Machine-learning estimates, not calculations

estimated HSE06 run on zircon (O4SiZr), Zr-site Y next to K in an interstitial position (remark: shallow levels aren't counted) finished: transition level above valence band (0/-2) = 6.14 eV
estimated HSE06 run on beta-Ga2O3, C in an interstitial position next to vanadium in an interstitial position finished: binding energy (positive if they attract) (C_i(+1) + vanadium_i(+2) → C_i–vanadium_i(+3)) = -0.25 eV
ML-predicted r2SCAN run on zincblende AlAs, diffusion of interstitial S, q = -2 finished: migration barrier = 1.14 eV
surrogate HSE06 run on alpha-CaF2, F-site N next to Li in an interstitial position (remark: shallow levels aren't counted) finished: transition level above valence band (+4/+3) = 1.54 eV
ML-estimated HSE06 run on monoclinic GaInO4Zn (No. 10), Ga-site Hf next to Ga-site Re, ordered alloy structure (remark: shallow levels aren't counted) finished: transition level above valence band (+3/+2) = 1.98 eV
estimated HSE06 run on wurtzite OZn (No. 186), F in an interstitial position next to Fe in an interstitial position (remark: shallow levels aren't counted) finished: transition level above valence band (+2/+1) = 0.56 eV
ML-HSE06 run on antiferrodistortive O3SrTi, Sr-site Be next to Ti-site Cu finished: binding energy (positive if they attract) (Fermi level at mid-gap) = 0.28 eV
surrogate HSE06 run on beta-N4Si3, Si-site Sn next to a Si monovacancy (remark: shallow levels aren't counted) finished: transition level above valence band (-4/-6) = 5.48 eV
estimated r2SCAN run on 3C-CSi, diffusion of interstitial Sn, q = +1 finished: migration barrier = 3.27 eV
surrogate HSE06 run on bixbyite O3Sc2, diffusion of interstitial Ca, q = +2 finished: migration barrier = 1.82 eV
ML-estimated HSE06 run on theta-Al2O3, O-site C next to Al-site Ge finished: binding energy (positive if they attract) (C_O(-1) + Ge_Al(+1) → C_O–Ge_Al(0)) = 1.89 eV
estimated HSE06 run on molybdenite (MoS2) (No. 194), Mo-site Zn next to vanadium in an interstitial position finished: binding energy (positive if they attract) (Zn_Mo(-2) + vanadium_i(+1) → Zn_Mo–vanadium_i(-1)) = 2.58 eV
ML-estimated HSE06 run on cubic diamond (C), substitutional Ge impurity next to vanadium in an interstitial position finished: binding energy (positive if they attract) (Fermi level at mid-gap) = 0.55 eV
surrogate r2SCAN run on SiGe (F-43m), Co migration by the interstitial mechanism, ordered zinc-blende, charge +2 finished: migration barrier = 0.58 eV
ML-HSE06 run on wurtzite BeO, diffusion of interstitial N, q = +1 finished: migration barrier = 2.42 eV
ML-estimated r2SCAN run on zincblende GaP, diffusion of interstitial Ta, q = +3 finished: migration barrier = 1.77 eV